crystal & space group & system & theory & result \\
\hline
SmRhSe3 & Pnma & - & ML-r2SCAN+rVV10 & average lattice thermal conductivity κL at 300 K without isotope scattering (Boltzmann transport equation, r2SCAN) 4.0 W m-1 K-1 \\
monoclinic strontium scandium gallium oxide SrScGaO4 & #14 & temperature: 300 & ML-r²SCAN & average lattice thermal conductivity κL at 300 K without isotope scattering (Boltzmann transport equation, r2SCAN) 3.6 W m-1 K-1 \\
orthorhombic hafnium aluminum cobalt oxide Hf3Al7CoO18 & #40 & temperature: 300 & ML-r²SCAN & average lattice thermal conductivity κL at 300 K without isotope scattering (Boltzmann transport equation, r2SCAN) 10.5 W m-1 K-1 \\
CaMg6Ge4N10 & Pm & temperature: 300 & ML-r²SCAN & average lattice thermal conductivity κL at 300 K without isotope scattering (Boltzmann transport equation, r2SCAN) 20.6 W m-1 K-1 \\
cubic erbium magnesium sulfide Er2MgS4 & #227 & absolute temperature 300 K & ML-r2SCAN+rVV10 & isotopically pure lattice thermal conductivity 8.2 W m-1 K-1 \\
tetragonal calcium copper uranium sulfide Ca2CuUS6 & #87 & absolute temperature 300 K & ML-r²SCAN & isotopically pure lattice thermal conductivity 1.33 W m-1 K-1 \\
hexagonal barium bromide BaBr2 & #189 & absolute temperature 300 K & ML-r2SCAN+rVV10 & isotopically pure lattice thermal conductivity 0.59 W m-1 K-1 \\
tetragonal lanthanum praseodymium yttrium sulfide La3Pr3Y2S12 & #107 & absolute temperature 300 K & ML-r²SCAN & isotopically pure lattice thermal conductivity 1.54 W m-1 K-1 \\
Ba2ZnAs2 & Ibam & - & ML-r²SCAN & average lattice thermal conductivity κL at 300 K without isotope scattering (Boltzmann transport equation, r2SCAN) 1.58 W m-1 K-1 \\
hexagonal barium cadmium telluride Ba3CdTe5 & #176 & - & ML-r2SCAN+rVV10 & average lattice thermal conductivity κL at 300 K without isotope scattering (Boltzmann transport equation, r2SCAN) 0.59 W m-1 K-1 \\
monoclinic Fe4OF7 & #4 & absolute temperature 300 K & ML-r2SCAN+U & isotopically pure lattice thermal conductivity 3.8 W m-1 K-1 \\
hexagonal Ca3(BSe3)P & #194 & - & ML-r2SCAN+rVV10 & average lattice thermal conductivity κL at 300 K without isotope scattering (Boltzmann transport equation, r2SCAN) 2.09 W m-1 K-1 \\
monoclinic KCeP4O12 & #4 & absolute temperature 300 K & ML-r2SCAN+U & isotopically pure lattice thermal conductivity 1.12 W m-1 K-1 \\
triclinic Ca2TaFe3P5O21 & #2 & absolute temperature 300 K & ML-r2SCAN+U & isotopically pure lattice thermal conductivity 1.81 W m-1 K-1 \\
LiLuO2 & P3m1 & temperature: 300 & ML-r²SCAN & average lattice thermal conductivity κL at 300 K without isotope scattering (Boltzmann transport equation, r2SCAN) 12.9 W m-1 K-1 \\
monoclinic Mg8Zn6Cu3B6O26 & #12 & absolute temperature 300 K & ML-r²SCAN & isotopically pure lattice thermal conductivity 7.8 W m-1 K-1 \\
triclinic Na2Gd2HfP4S13 & #2 & absolute temperature 300 K & ML-r²SCAN & isotopically pure lattice thermal conductivity 0.70 W m-1 K-1 \\
monoclinic LiNaSiTe3 & #9 & temperature: 300 & ML-r²SCAN & average lattice thermal conductivity κL at 300 K without isotope scattering (Boltzmann transport equation, r2SCAN) 0.56 W m-1 K-1 \\
Ba2FeGe3Mo2S12 & Cmm2 & at 300 K & ML-r2SCAN+rVV10 & isotopically pure lattice thermal conductivity 1.19 W m-1 K-1 \\
monoclinic BaCd(SO4)2 & #12 & absolute temperature 300 K & ML-r²SCAN & isotopically pure lattice thermal conductivity 1.01 W m-1 K-1 \\
monoclinic Na2GeTe3 & #9 & - & ML-r²SCAN & average lattice thermal conductivity κL at 300 K without isotope scattering (Boltzmann transport equation, r2SCAN) 0.34 W m-1 K-1 \\
hexagonal Ca3CuAsSe2 & #194 & - & ML-r²SCAN & average lattice thermal conductivity κL at 300 K without isotope scattering (Boltzmann transport equation, r2SCAN) 4.5 W m-1 K-1 \\
orthorhombic Eu2VAsO8 & #20 & absolute temperature 300 K & ML-r²SCAN & isotopically pure lattice thermal conductivity 3.6 W m-1 K-1 \\
orthorhombic Sn4Se3S & #68 & temperature: 300 & ML-r2SCAN+rVV10 & average lattice thermal conductivity κL at 300 K without isotope scattering (Boltzmann transport equation, r2SCAN) 1.61 W m-1 K-1 \\
rhombohedral sodium erbium oxide NaErO2 & #166 & absolute temperature 300 K & ML-r²SCAN & isotopically pure lattice thermal conductivity 9.2 W m-1 K-1 \\
trigonal calcium cadmium telluride Ca2CdTe3 & #164 & absolute temperature 300 K & ML-r2SCAN+rVV10 & isotopically pure lattice thermal conductivity 1.55 W m-1 K-1 \\
cubic yttrium aluminum nitride YAl3N4 & #221 & - & ML-r2SCAN+rVV10 & average lattice thermal conductivity κL at 300 K without isotope scattering (Boltzmann transport equation, r2SCAN) 8.1 W m-1 K-1 \\
monoclinic Sm2Ga6GeTeO13 & #9 & absolute temperature 300 K & ML-r²SCAN & isotopically pure lattice thermal conductivity 1.33 W m-1 K-1 \\
rhombohedral K2Lu(SO4)F3 & #148 & absolute temperature 300 K & ML-r²SCAN & isotopically pure lattice thermal conductivity 0.77 W m-1 K-1 \\
monoclinic Zn2Si2As3P & #5 & absolute temperature 300 K & ML-r2SCAN+rVV10 & isotopically pure lattice thermal conductivity 22.2 W m-1 K-1 \\
tetragonal magnesium zinc telluride Mg3ZnTe4 & #131 & - & ML-r2SCAN+rVV10 & average lattice thermal conductivity κL at 300 K without isotope scattering (Boltzmann transport equation, r2SCAN) 6.7 W m-1 K-1 \\
orthorhombic calcium hafnium oxide CaHf2O5 & #59 & absolute temperature 300 K & ML-r²SCAN & isotopically pure lattice thermal conductivity 4.4 W m-1 K-1 \\